ML-r2SCAN+U+rVV10 predicts that Ag2 Br6 Pu1 in No. 71 has an estimated least direct gap of 0.50 eV.
ML-r2SCAN meta-GGA gives C7 Mn2 Sc5 in No. 65 an elastic constant (C44) of 75.7 GPa.